Estimated by a model fitted to DFT

Formula	Case	Method	Binding energy (positive = bound) for neutral pair from neutral constituents [eV]
monoclinic HfO2	O vacancy neighboring B substituting for Hf (V_O–B_Hf)	ML-HSE06	4.14